Surrogate-model predictions

Compound; System; Method; Binding energy (positive if they attract) (Mn_Hf(0) + Sr_Hf(-1) → Mn_Hf–Sr_Hf(-1)) [eV]
monoclinic HfO2; Mn_Hf substitutional defect as a nearest neighbour of the Sr_Hf substitutional defect; estimated HSE06; 1.1